Machine-learning estimates, not calculations

With ML-estimated r2SCAN+rVV10, we obtain for Ce (001) bonded to Ga2O3 (0001) (corundum structure) (remark: this method failed a lab check: a work of adhesion's change between two substrates) a work of separation of 2.6 J/m².